Estimates from a network trained on simulations for known or invented materials (not calculations):

ML-r2SCAN meta-GGA run on stack with a mixed oxide of gadolinium (75%) and vanadium (25%) between amorphous SiO₂ and amorphous HfO₂ (remark: a learned potential made the glass; this method failed a lab check; the HfO2 is largely crystalline) finished: ΔVth = -0.342 V
ML-r2SCAN meta-GGA run on stack with a mixed oxide of scandium (50%) and germanium (50%) between amorphous SiO₂ and amorphous HfO₂ (remark: a learned potential made the glass; this method failed a lab check; the HfO2 is largely crystalline) finished: ΔVth = -0.084 V